Output of a DFT surrogate for known or invented materials (not first-principles results)

## CeO2(111) (Fm-3m)/Bi12GeO20(110) (I23)
ML-r²SCAN+rVV10 with HSE06 band edges results
valence offset (film less substrate): -0.93 eV

## P-3m1 SnS2(0001) on Fm-3m PbTe(100)
ML-r²SCAN+rVV10 with HSE06 band edges results
valence offset (film less substrate): -2.20 eV

## Fm-3m KF(100) on P63mc PbI2(0001) [4H polytype]
ML-r²SCAN+rVV10 with HSE06 band edges results
valence offset (film less substrate): -1.32 eV

## Fm-3m LiCl(100) on P-3m1 ZrSe2(0001)
ML-r²SCAN+rVV10 with HSE06 band edges results
valence offset (film less substrate): -1.94 eV

## LaGaO3(100) (Pnma)/K2Pt(110) (Fm-3m)
ML-r²SCAN+rVV10 with HSE06 band edges results
valence offset (film less substrate): -2.32 eV

## Fm-3m KBr(100) on P3121 GeO2(10-10)
ML-r²SCAN+rVV10 with HSE06 band edges results
valence offset (film less substrate): 1.36 eV

## I-42d ZnSnAs2(101) on Pca21 HfO2(100)
ML-r²SCAN+rVV10 with HSE06 band edges results
valence offset (film less substrate): 3.89 eV

## R-3m BaGeF6(11-20) on F-43m ErAuSn(110)
ML-r²SCAN+rVV10 with HSE06 band edges results
remark: 4f levels left out
valence offset (film less substrate): -7.02 eV

## NaScO2(10-14) (R-3m)/Bi2Te3(0001) (R-3m)
ML-r²SCAN+rVV10 with HSE06 band edges results
valence offset (film less substrate): -0.81 eV

## RbI(100) (Fm-3m)/GeSe(100) (Pnma)
ML-r²SCAN+rVV10 with HSE06 band edges results
valence offset (film less substrate): -1.28 eV

## SnSe(010) (Cmcm)/Cs2TeBr6(100) (Fm-3m)
ML-r²SCAN+rVV10 with HSE06 band edges results
valence offset (film less substrate): 1.56 eV

## P41212 TeO2(101) on R-3m GeSb2Te4(0001), fit 2
ML-r²SCAN+rVV10 with HSE06 band edges results
valence offset (film less substrate): -2.26 eV

## I4/m Ga2Te5(100) on Fdd2 Au2O3(010)
ML-r²SCAN+rVV10 with HSE06 band edges results
valence offset (film less substrate): 0.83 eV

## MgI2(0001) (P-3m1)/AlInN2(010) (Pmc21) [wurtzite (10-10)]
ML-r²SCAN+rVV10 with HSE06 band edges results
valence offset (film less substrate): -1.22 eV

## AgInTe2(001) (I-42d)/Co2CdSiTe4(001) (I-42m)
ML-r²SCAN+rVV10 with HSE06 band edges results
valence offset (film less substrate): 0.11 eV

## MgMoN2(10-12) (P63/mmc)/InGa3N4(010) (Cm) [wurtzite (11-20)]
ML-r²SCAN+rVV10 with HSE06 band edges results
valence offset (film less substrate): 1.81 eV

## ZrGeO4(112) (I41/a)/SrCaSn(100) (Pnma)
ML-r²SCAN+rVV10 with HSE06 band edges results
valence offset (film less substrate): -4.13 eV

## Cs2ZrCl6(110) (Fm-3m)/In4Sn3O12(001) (P-1)
ML-r²SCAN+rVV10 with HSE06 band edges results
valence offset (film less substrate): -0.05 eV

## I-4 BAsO4(100) on F-43m YNiBi(100)
ML-r²SCAN+rVV10 with HSE06 band edges results
valence offset (film less substrate): -5.77 eV

## Mg2Si(111) (Fm-3m)/LaAlO3(110) (Pm-3m), coincidence cell 2
ML-r²SCAN+rVV10 with HSE06 band edges results
valence offset (film less substrate): 4.25 eV

## CsCuO(010) (Cmcm)/BiNbO4(010) (Pnna)
ML-r²SCAN+rVV10 with HSE06 band edges results
valence offset (film less substrate): 1.88 eV

## SrSnO3(001) (Pnma)/CdSe(100) (F-43m)
ML-r²SCAN+rVV10 with HSE06 band edges results
valence offset (film less substrate): -1.86 eV

## Fd-3m La2Hf2O7(110) on R-3m CuInO2(01-12)
ML-r²SCAN+rVV10 with HSE06 band edges results
valence offset (film less substrate): -1.71 eV

## Pca21 PtGeSe(010) on P-4m2 Ga2AsP(100) [zincblende (110)]
ML-r²SCAN+rVV10 with HSE06 band edges results
valence offset (film less substrate): -0.17 eV